# Machine-learning estimates for real and hypothetical materials

We ran ML-r2SCAN+rVV10 on amorphous Ge83Hf17 oxide (remark: a learned potential made the glass) and found that its Young modulus is 56 GPa.
We ran ML-r2SCAN+rVV10 on amorphous Hf42Co34Zr24 oxide (remark: a learned potential made the glass) and found that its Young modulus is 132 GPa.
We ran ML-DFT (r2SCAN) on a-Fe55Si7P38 (at.%) (remark: a learned potential made the glass; the modulus is about 15% above a fully relaxed glass's) and found that its Young modulus is 159 GPa.
When a-Fe59B21P20 (at.%) is calculated with ML-DFT (r2SCAN) (remark: a learned potential made the glass; the modulus is about 15% above a fully relaxed glass's), the Young modulus is 175 GPa.
We ran ML-r2SCAN+rVV10 on a-Ge60As15Se25 (at.%) (remark: a learned potential made the glass) and found that its Young modulus is 49.5 GPa.
When amorphous Sr52Ge34Te14 oxide is calculated with ML-r2SCAN+rVV10 (remark: a learned potential made the glass), the Young modulus is 53 GPa.
When a-In2O3–SnO2–WO3–Ga2O3 (26 mol% In2O3, 46.8 mol% SnO2, 23.4 mol% WO3, 3.9 mol% Ga2O3) is calculated with ML-r2SCAN+rVV10 (remark: a learned potential made the glass), the Young modulus is 100 GPa.
We ran ML-r2SCAN+rVV10 on a-Sn0.92Si0.08O1.06N0.62 (remark: a learned potential made the glass) and found that its Young modulus is 110 GPa.
We ran ML-r2SCAN+rVV10 on a-Ga13In6Te32S49 (at.%) (remark: a learned potential made the glass) and found that its Young modulus is 24.9 GPa.
We ran ML-r2SCAN+rVV10 on a-Bi0.56La0.44O0.9N0.4 (remark: a learned potential made the glass) and found that its Young modulus is 52.2 GPa.
When a-Si0.53La0.19B0.18Zr0.1O1.41N0.27 is calculated with ML-r2SCAN+rVV10 (remark: a learned potential made the glass), the Young modulus is 80 GPa.
When Nb40W21B39 amorphous alloy (at.%) is calculated with ML-DFT (r2SCAN) (remark: a learned potential made the glass; the modulus is about 15% above a fully relaxed glass's), the Young modulus is 250 GPa.
We ran ML-DFT (r2SCAN) on Fe53Ta13Nb7B27 amorphous alloy (at.%) (remark: a learned potential made the glass; the modulus is about 15% above a fully relaxed glass's) and found that its Young modulus is 190 GPa.
When amorphous Ag10Si79S11 is calculated with ML-r2SCAN+rVV10 (remark: a learned potential made the glass), the Young modulus is 89 GPa.
We ran ML-DFT (r2SCAN) on Fe32Co31Ta13B24 amorphous alloy (at.%) (remark: a learned potential made the glass; the modulus is about 15% above a fully relaxed glass's) and found that its Young modulus is 192 GPa.
We ran ML-r2SCAN+rVV10 on amorphous Ti60B40 oxynitride with 9% N (remark: a learned potential made the glass) and found that its Young modulus is 100 GPa.
We ran ML-r2SCAN+rVV10 on amorphous Al53B47 oxynitride with 17% N (remark: a learned potential made the glass) and found that its Young modulus is 116 GPa.
We ran ML-r2SCAN+rVV10 on a-P0.87Si0.13O0.79N1.09 (remark: a learned potential made the glass) and found that its Young modulus is 138 GPa.
We ran ML-DFT (r2SCAN) on Fe74Mg14Mo12 amorphous alloy (at.%) (remark: a learned potential made the glass; the modulus is about 15% above a fully relaxed glass's) and found that its Young modulus is 120 GPa.
We ran ML-r2SCAN+rVV10 on a-SrO–Ta2O5–SiO2 (49.7 mol% SrO, 24.2 mol% Ta2O5, 26.1 mol% SiO2) (remark: a learned potential made the glass) and found that its Young modulus is 67 GPa.
We ran ML-r2SCAN+rVV10 on amorphous Si65Zr32Y3 oxynitride with 47% N (remark: a learned potential made the glass) and found that its Young modulus is 140 GPa.
When amorphous W73Si27 oxide is calculated with ML-r2SCAN+rVV10 (remark: a learned potential made the glass), the Young modulus is 40.2 GPa.
We ran ML-r2SCAN+rVV10 on a-C82H18 (1.716 g/cm3) (remark: a learned potential made the glass) and found that its Young modulus is 132 GPa.
We ran ML-r2SCAN+rVV10 on a-TeO2–Ta2O5–Bi2O3 (75.8 mol% TeO2, 21.1 mol% Ta2O5, 3.1 mol% Bi2O3) (remark: a learned potential made the glass) and found that its Young modulus is 59 GPa.